Predictions of a model fitted to DFT for materials that may not exist.

Calculations on monolayer MoS2 on a PtTe2 electrode with ML-r2SCAN+rVV10 with HSE06 band edges (remark: this method failed a lab check) yield an electron injection barrier of 0.4 eV. Calculations on monolayer GeS on a VTe2 electrode with ML-r2SCAN+rVV10 with HSE06 band edges (remark: this method failed a lab check) yield an electron injection barrier of 1.7 eV. With ML-r2SCAN+rVV10 with HSE06 band edges, we obtain for monolayer GaSe on W(111) (remark: this method failed a lab check) an electron injection barrier of 1.6 eV. With ML-r2SCAN+rVV10 with HSE06 band edges, we obtain for monolayer SnSe2 on a ZrN(100) electrode (remark: this method failed a lab check) an electron injection barrier of 0.0 eV. Calculations on monolayer ZrS3 on an Al(100) electrode with ML-r2SCAN+rVV10 with HSE06 band edges (remark: this method failed a lab check) yield an electron injection barrier of 0.1 eV. Calculations on monolayer ZrS2 on a TiN(110) electrode with ML-r2SCAN+rVV10 with HSE06 band edges (remark: this method failed a lab check) yield an electron injection barrier of 0.3 eV. With ML-r2SCAN+rVV10 with HSE06 band edges, we obtain for monolayer TiS3 on a HfN(100) electrode (remark: this method failed a lab check) an electron injection barrier of 0.1 eV. With ML-r2SCAN+rVV10 with HSE06 band edges, we obtain for monolayer WSi2N4 on a Pd(111) electrode (remark: this method failed a lab check) an electron injection barrier of 1.3 eV.